These calculated values have been blurred a little, so none is exact

According to approximate HSE06, Al on Ga's site next to a vacancy of Ga in beta-Ga2O3 [C2/m] (remark: the host may rearrange around Al_Ga–v_Ga(-2); Al_Ga–v_Ga can rearrange into a lower defect) has a (2−/3−) CTL above the VBM of 2.34 eV.
At the approximate HSE06 level, the Mg–Mg complex (Mg_{Si}–Mg_{Si}) in 4H-SiC (remark: Mg_Si–Mg_Si can rearrange into a lower defect) shows a (0/−) CTL above the VBM of 0.44 eV.